Estimates, from a fitted model

For each compound: ML-estimated band-gap energy [electron volts]; ML-estimated room-temperature thermal conductivity [W/(m K)]; ML-estimated linear expansion coefficient [10⁻⁶/K]
Cu3Sn3Sb2S12 = 1.08 0.95 13.0
CuAl0.73Ga0.27Te2 (I-42d) = 1.71 3.68 8.9
Nb6P4Ni3O28 = 3.26 2.64 7.2
Li₄GeS₃.₅₆Te₀.₄₄ = 2.99 1.88 17.6
Ga₂Se₂Cl₇ = 3.36 1.01 26.7
CaBa0.9Sr0.1Sn (Pnma) = 0.76 0.85 17.7
BaMgHfTe₄ (barium magnesium hafnium telluride) (Ama2) = 1.08 0.56 14.4
Sb₂IBrO₂ = 2.31 1.13 22.6
Cs3LiMo2O8 = 4.49 1.28 30.2
Sr2Cu2B4Se10 = 2.14 1.22 14.7
Y₃H₇O₈ = 5.72 3.25 13.4
Ce₀.₉₂Sm₀.₀₈SbSe₂O = 0.61 0.74 14.7
InO0.03N0.97 = 0.93 57 4.2
InGeAgSe₄ = 1.69 0.80 9.0
RbCuSe₂ (rubidium copper selenide) (P-31m) = 1.21 0.92 26.7
In₁.₃₅Ga₀.₆₅HgSe₄ (indium gallium mercury selenide) = 1.64 0.98 9.0